# A fitted model's guesses for possibly hypothetical materials

We ran ML-DFT-LDA on Ta2NiRu in I4/mmm and found that its shear modulus is 65 GPa.

When Mg in the Cu matrix (T = 600 K) is calculated with ML-r²SCAN, the free energy of segregation to grain boundaries is -0.5 eV.

When amorphous B18Co44Ni19P19 is calculated with ML-r²SCAN (remark: a learned potential made the glass), the density is 7.5 g/cm³.

We ran ML-r²SCAN on YPdAgGe2 in I-4m2, no. 119 and found that its bulk modulus is 110 GPa.